nickel lead zirconium silicide Ni6Pb3Zr2Si (Immm, No. 71); ML-DFT (r2SCAN); estimated VBM–CBM gap 0.00 eV
ZnPtF6(01-12) (R-3) on IrF3(10-11) (R-3c); ML-r2SCAN+rVV10 (remark: this method failed a lab check); W_sep 1.32 J m⁻²
germanium(IV) sulfate(100) slab (C2/c, No. 15), from the bulk band edges; ML-hybrid DFT (HSE06); IP 10.53 eV
In0.1875Al0.75Ga0.0625As/InP heterojunction, coherently strained to (001)-oriented GaAs; ML-HSE06 + SOC (remark: this method failed a lab check); conduction band offset ΔE_c (positive if lower in the first layer) -0.39 eV